Estimated by a model fitted to DFT

surrogate r2SCAN+rVV10 predicts that a film of Cu₂HgGeS₄(110) on SrN₂O₆(110) has an ideal work of separation of 0.3 J m-2.

surrogate r2SCAN+rVV10 gives a film of NdGa₂(0001) on ZnTiO₃(0001) (remark: this method failed a lab check: work of separation) an ideal work of separation of 2.2 J m-2.